Estimated by a model fitted to DFT

With estimated r2SCAN+rVV10, we obtain for Fm-3m La(111) on I41md NbAs(101) a work of separation (WoS) of 3.02 J/m².